Estimated by a model fitted to DFT

compound, theory, remark, interfacial work of separation [J/m2]
R32 Ni3S2(01-12) on P21/c Pt5Se4(001), estimated r²SCAN+rVV10, -, 1.6
cubic ScPdSb(110) covered by cubic V3Si(100), estimated r²SCAN+rVV10, this method failed a lab check: work of separation, 2.6
Cmcm NiB(010) on R-3m RbLaSe2(10-14), estimated r²SCAN+rVV10, this method failed a lab check: work of separation, 0.7
3C-Ag(100) covered by hexagonal Mg(0001), estimated r²SCAN+rVV10, -, 1.9
monoclinic VS4(11-1) covered by hexagonal AlB2(10-11), estimated r²SCAN+rVV10, this method failed a lab check: work of separation, 1.8
tetragonal KGa3(112) covered by tetragonal Cs2HgO2(001), estimated r²SCAN+rVV10, -, 0.4
tetragonal LaCuOSe(102) covered by tetragonal TaP(001), estimated r²SCAN+rVV10, this method failed a lab check: work of separation, 2.2
trigonal Mg3Sb2(10-11) covered by CrVO4-type InVO4(010), estimated r²SCAN+rVV10, -, 0.9
Pbam Ru5Si3(110) on I4/m Ga2Te5(101), estimated r²SCAN+rVV10, this method failed a lab check: work of separation, 2.2
CuZn(110)/YAlO3(010) (orthorhombic perovskite type) interface, estimated r²SCAN+rVV10, this method failed a lab check: a work of adhesion's change between two substrates, 1.8
CuZn(110) on LaGaO3(010) (orthorhombic perovskite structure), estimated r²SCAN+rVV10, this method failed a lab check: a work of adhesion's change between two substrates, 1.8
hexagonal Nb2AlC(0001) covered by hexagonal Tm(10-11), estimated r²SCAN+rVV10, -, 3.5